Values estimated by a neural network for materials that may not exist

ML-DFT-r2SCAN predicts that MoNi9Sn2 (#123) has a resistivity–mean free path product (ρλ) of 17.8 ×10⁻¹⁶ Ω m².
ML-DFT-r2SCAN predicts that Ta3WMo (#12) has a resistivity–mean free path product (ρλ) of 8.4 ×10⁻¹⁶ Ω m².
ML-DFT-r2SCAN gives Li4NpCd10SO11 (#4) a resistivity–mean free path product (ρλ) of 167 ×10⁻¹⁶ Ω m².
ML-DFT-r2SCAN gives Nd5Te6 (C2/m) a resistivity–mean free path product (ρλ) of 23.9 ×10⁻¹⁶ Ω m².
ML-DFT-r2SCAN predicts that TiWSn (#166) has a resistivity–mean free path product (ρλ) of 19.8 ×10⁻¹⁶ Ω m².
ML-DFT-r2SCAN gives Pd2Au2Al (#15) a resistivity–mean free path product (ρλ) of 12.1 ×10⁻¹⁶ Ω m².
ML-DFT-r2SCAN predicts that DyMg (#221) has a resistivity–mean free path product (ρλ) of 12.5 ×10⁻¹⁶ Ω m².
ML-DFT-r2SCAN predicts that La5Sc2In (#42) has a resistivity–mean free path product (ρλ) of 25.4 ×10⁻¹⁶ Ω m².
ML-DFT-r2SCAN gives Co2CuGe (I4/mmm) a resistivity–mean free path product (ρλ) of 13.3 ×10⁻¹⁶ Ω m².
ML-DFT-r2SCAN gives Sr2Ag2Ga (#12) a resistivity–mean free path product (ρλ) of 26.1 ×10⁻¹⁶ Ω m².
ML-DFT-r2SCAN predicts that Sc2CaZn16 (#160) has a resistivity–mean free path product (ρλ) of 19.3 ×10⁻¹⁶ Ω m².
ML-DFT-r2SCAN gives Pd2Pt5Sn (#55) a resistivity–mean free path product (ρλ) of 12.3 ×10⁻¹⁶ Ω m².
ML-DFT-r2SCAN predicts that Zr3PaNb8Al8Ag2 (#62) has a resistivity–mean free path product (ρλ) of 28.0 ×10⁻¹⁶ Ω m².
ML-DFT-r2SCAN gives FePt5Rh6 (#71) a resistivity–mean free path product (ρλ) of 9.1 ×10⁻¹⁶ Ω m².
ML-DFT-r2SCAN predicts that SrMn2NiAu3 (P-3m1) has a resistivity–mean free path product (ρλ) of 19.2 ×10⁻¹⁶ Ω m².
ML-DFT-r2SCAN gives Mn2Nb2CuSe6 (#115) a resistivity–mean free path product (ρλ) of 75 ×10⁻¹⁶ Ω m².
ML-DFT-r2SCAN predicts that Rh8Pd2Sn (#12) has a resistivity–mean free path product (ρλ) of 10.4 ×10⁻¹⁶ Ω m².
ML-DFT-r2SCAN predicts that Ca3MgAl3 (#11) has a resistivity–mean free path product (ρλ) of 26.1 ×10⁻¹⁶ Ω m².
ML-DFT-r2SCAN predicts that La4AlSiN (#6) has a resistivity–mean free path product (ρλ) of 47.8 ×10⁻¹⁶ Ω m².
ML-DFT-r2SCAN predicts that Sr2Mg25Cu3Pd4 (#8) has a resistivity–mean free path product (ρλ) of 17.4 ×10⁻¹⁶ Ω m².
ML-DFT-r2SCAN gives Ni2Ga3In (#156) a resistivity–mean free path product (ρλ) of 10.1 ×10⁻¹⁶ Ω m².
ML-r²SCAN+rVV10 predicts that Ba4AuP (#10) has a resistivity–mean free path product (ρλ) of 57.5 ×10⁻¹⁶ Ω m².
ML-DFT-r2SCAN predicts that Fe12Co3GeOs16 (Cmcm) has a resistivity–mean free path product (ρλ) of 15.9 ×10⁻¹⁶ Ω m².
ML-DFT-r2SCAN predicts that Ca4BaAg5 (#123) has a resistivity–mean free path product (ρλ) of 12.8 ×10⁻¹⁶ Ω m².
ML-DFT-r2SCAN gives Sc4PtZn3 (#123) a resistivity–mean free path product (ρλ) of 13.2 ×10⁻¹⁶ Ω m².
ML-DFT-r2SCAN gives Nb2Co12P7 (#174) a resistivity–mean free path product (ρλ) of 55.9 ×10⁻¹⁶ Ω m².
ML-DFT-r2SCAN gives Hf4Zn3 (P63/m) a resistivity–mean free path product (ρλ) of 23.4 ×10⁻¹⁶ Ω m².
ML-DFT-r2SCAN gives Yb2Rh3AuSb4 (#115) a resistivity–mean free path product (ρλ) of 15.7 ×10⁻¹⁶ Ω m².
ML-DFT-r2SCAN gives Y5Co2Ag (I4/mcm) a resistivity–mean free path product (ρλ) of 33.5 ×10⁻¹⁶ Ω m².
ML-DFT-r2SCAN gives CrMn3 (#194) a resistivity–mean free path product (ρλ) of 14.3 ×10⁻¹⁶ Ω m².
ML-DFT-r2SCAN predicts that Ba2Sc3Sn4 (#14) has a resistivity–mean free path product (ρλ) of 155 ×10⁻¹⁶ Ω m².
ML-DFT-r2SCAN predicts that RhSn8 (#139) has a resistivity–mean free path product (ρλ) of 13.2 ×10⁻¹⁶ Ω m².